Neural-network predictions for known or invented materials

Compound  Space group  Method  Remark  Result
film of Bi(0001) on BaF<sub>2</sub>(111)  -  ML-r2SCAN+rVV10  this method failed a lab check  min(W<sub>sep</sub>, 2γ_metal) 0.229 J m⁻²
Au3Bi3SnS8  R-3m  ML-r2SCAN  -  B/G 3.85